Surrogate-model predictions

{"compound": "GaN (gallium nitride)", "system": "In(Ga)-V(N) complex", "method": "ML-estimated HSE06 hybrid DFT", "binding energy E_b (> 0 is attractive) for In(Ga)⁰ + V(N)³⁺ -> (In(Ga)-V(N))³⁺ [eV]": 0.08}
{"compound": "4H-silicon carbide", "system": "Ga(C)-N(C) complex", "method": "ML-predicted HSE06 hybrid DFT", "binding energy E_b (> 0 is attractive) for E_F at the VBM [eV]": -0.16}
{"compound": "α-SnO", "space_group": "P4/nmm", "system": "K on Sn's site next to P on O's site", "method": "surrogate HSE06 hybrid DFT", "binding energy E_b (> 0 is attractive) for K(Sn)¹⁻ + P(O)¹⁻ -> (K(Sn)-P(O))²⁻ [eV]": -0.47}
{"compound": "baddeleyite (zirconia)", "system": "La(Zr)-Si(O) complex", "method": "ML-predicted HSE06 hybrid DFT", "binding energy E_b (> 0 is attractive) for La(Zr)¹⁻ + Si(O)⁰ -> (La(Zr)-Si(O))¹⁻ [eV]": 0.58}
{"compound": "cubic Y2O3", "space_group": "Ia-3", "system": "N on O's site next to interstitial Ni", "method": "ML-HSE06 hybrid DFT", "binding energy E_b (> 0 is attractive) for E_F at the CBM [eV]": 0.07}
{"compound": "h-BN", "space_group": "P63/mmc", "system": "Al on B's site next to interstitial F", "method": "surrogate HSE06 hybrid DFT", "binding energy E_b (> 0 is attractive) for E_F at midgap [eV]": 1.09}
{"compound": "InGaZnO₄ (IGZO)", "space_group": "P2/m", "system": "Cd(Zn)-Re(Zn) complex, compositionally ordered alloy", "method": "ML-predicted HSE06 hybrid DFT", "binding energy E_b (> 0 is attractive) for Cd(Zn)⁰ + Re(Zn)⁴⁺ -> (Cd(Zn)-Re(Zn))⁴⁺ [eV]": -0.01}
{"compound": "2H-molybdenum disulfide", "space_group": "P6₃/mmc", "system": "Zn(Mo)-Clᵢ complex", "method": "ML-HSE06 hybrid DFT", "binding energy E_b (> 0 is attractive) for E_F at the VBM [eV]": 1.09}
{"compound": "rutile TiO2", "space_group": "P42/mnm", "system": "vacancy of Ti next to a vacancy of Ti", "method": "ML-predicted HSE06 hybrid DFT", "binding energy E_b (> 0 is attractive) for neutral defects [eV]": 0.62}
{"compound": "m-hafnium oxide", "system": "Mn(Hf)-Oᵢ complex", "method": "ML-HSE06 hybrid DFT", "binding energy E_b (> 0 is attractive) for E_F at midgap [eV]": 0.13}
{"compound": "AlAs (aluminum arsenide)", "system": "Fe(Al)-Hᵢ complex", "method": "ML-HSE06 hybrid DFT", "binding energy E_b (> 0 is attractive) for E_F at midgap [eV]": 0.99}
{"compound": "β-silicon nitride", "space_group": "P6₃/m", "system": "K(Si)-Se(N) complex", "method": "ML-estimated HSE06 hybrid DFT", "binding energy E_b (> 0 is attractive) for K(Si)³⁻ + Se(N)¹⁺ -> (K(Si)-Se(N))²⁻ [eV]": 2.5}
{"compound": "zinc-blende InP", "space_group": "F-43m", "system": "Ga on P's site next to interstitial K", "method": "ML-predicted HSE06 hybrid DFT", "binding energy E_b (> 0 is attractive) for Ga(P)¹⁺ + Kᵢ¹⁺ -> (Ga(P)-Kᵢ)²⁺ [eV]": -0.02}
{"compound": "wurtzite AlN", "space_group": "P63mc", "system": "Mn on Al's site next to interstitial Ni", "method": "estimated HSE06 hybrid DFT", "binding energy E_b (> 0 is attractive) for Mn(Al)¹⁻ + Niᵢ¹⁺ -> (Mn(Al)-Niᵢ)⁰ [eV]": 1.3}
{"compound": "GaAs (gallium arsenide)", "system": "In(Ga)-Fᵢ complex", "method": "estimated HSE06 hybrid DFT", "binding energy E_b (> 0 is attractive) for In(Ga)⁰ + Fᵢ¹⁺ -> (In(Ga)-Fᵢ)¹⁺ [eV]": -0.07}
{"compound": "CuAu-I ordered GaInAs₂", "space_group": "P4̄m2", "system": "Ge(Ga)-V(In) complex, compositionally ordered alloy", "method": "ML-predicted HSE06 hybrid DFT", "binding energy E_b (> 0 is attractive) for E_F at the VBM [eV]": 0.32}